Co2Pd4ZnAl (space group P-3m1) by ML-r²SCAN => intensity reflection coefficient at 633 nm 63 %
Na3Sc3HfO8 (space group R-3m) by ML-r²SCAN => cohesive energy including spin-orbit coupling 6.2 eV per atom